Surrogate-model predictions for known or invented materials (not simulated directly):

| compound | space group | case | method | remark | result |
|---|---|---|---|---|---|
| cubic RbH (100)/hexagonal CaAgAs (10-10) heterojunction | - | - | ML-r²SCAN+rVV10 with HSE06 band edges | - | valence band step from CaAgAs to RbH -3.13 eV |
| NbPdB3 | Cmcm | - | ML-DFT (PBEsol) | - | shear modulus μ 126 GPa |
| Ag(001) on SiC(11−20) (4H structure) | - | - | ML-r²SCAN+rVV10 with HSE06 band edges | - | n-type barrier height 1.52 eV |
| AgZr2TeO8 | P21 | - | ML-HSE06 hybrid DFT | - | estimated band-gap energy 1.93 eV |
| interface between Ir (111) and rock salt-type TiC (001) | - | - | ML-r²SCAN+rVV10 | this method failed a lab check | work of separation 3.60 J/m^2 |
| F in Ag at 700 K | - | - | ML-r2SCAN meta-GGA | - | Gibbs free energy of grain boundary segregation -0.60 eV |
| glassy Se0.47Ge0.25As0.23Te0.05 | - | - | ML-r²SCAN+rVV10 | a learned potential made the glass | formation energy -0.09 eV atom⁻¹ |
| BeZnS2 | Cm | - | ML-r2SCAN meta-GGA | - | electron band mass 0.43 m_e |
| CuIr2Si(101) | C2/m, monoclinic | - | ML-r2SCAN meta-GGA | - | surface energy 1.94 J/m^2 |
| Ba2S4Zr | I4/mmm, tetragonal | S vacancy (V_S) diffusion, ion charge: -2, path: the easiest | ML-r²SCAN+rVV10 on a learned potential's paths | - | Em 0.66 eV |
| Al0.5Ga0.5As/Hg0.0625Zn0.9375Se heterojunction, (001) orientation, at the in-plane lattice constant of InP | - | - | ML-HSE06 + spin-orbit coupling | this method failed a lab check | valence band step from Hg0.0625Zn0.9375Se to Al0.5Ga0.5As 0.58 eV |
| O13Se2Sr4Zn4 | P2_1, monoclinic | - | ML-GW (G0W0 from HSE06) | - | estimated band-gap energy 4.62 eV |
| α-Li3N (10-10)/trigonal SrMg2Bi2 (0001) heterojunction | - | - | ML-r²SCAN+rVV10 with HSE06 band edges | - | valence band step from SrMg2Bi2 to Li3N -1.38 eV |
| V2Mo2O11 | P21/m | - | ML-r²SCAN+rVV10 | - | shear modulus μ 44.7 GPa |
| La3SbZn | Pnma, orthorhombic | - | ML-DFT (PBEsol) | - | electron-phonon resistivity at 300 K 217 μΩ·cm |
| GeHf8Ni8Sb4Sn3 | C2, monoclinic | - | ML-r2SCAN meta-GGA | - | E_form -0.70 eV atom⁻¹ |
| BaCd2O8P2 | R-3, rhombohedral | - | ML-r2SCAN meta-GGA | - | compression modulus 83 GPa |
| Bi20Se3(10-14) | R-3m, rhombohedral | - | ML-r2SCAN meta-GGA | - | workfunction 4.12 eV |
| glassy Te0.5Ge0.33As0.17 | - | - | ML-r²SCAN+rVV10 | a learned potential made the glass | density 5.30 g/cc |
| Mn6S18TaY2 | C2/m, monoclinic | - | ML-r²SCAN+rVV10 | - | E_form -1.05 eV atom⁻¹ |
| Bi4CTe3 | I4/mmm, tetragonal | - | ML-r2SCAN meta-GGA | - | E_form 0.11 eV atom⁻¹ |
| AlAs/Al0.8125Ga0.1875P heterojunction, (001) orientation, at the in-plane lattice constant of GaAs | - | - | ML-HSE06 + spin-orbit coupling | this method failed a lab check | valence band step from Al0.8125Ga0.1875P to AlAs 0.23 eV |
| AsTe | Fm-3m, cubic | As_Te–Te_As double antisite, charge: 0 | ML-r²SCAN+rVV10 | - | defect formation energy E_form of a closely spaced antisite pair 0.10 eV |
| Mo | Im-3m | dilute Ca solute | ML-r2SCAN meta-GGA | - | impurity solution energy relative to its pure element 2.86 eV |